Estimates, from a fitted model

ML-estimated band gap E_g [eV]
Cs2As2PtSe6: 1.28
SrN0.2Ga1.8H2: 1.37
Ba3ZnGeO6: 4.34
Ba3MnMo4O16: 2.58
La2Mg2Se2O3 (I4/mmm, #139): 3.31
Pd2S3: 0.91
In0.48Al0.52As: 1.60
SnGe2S6: 3.03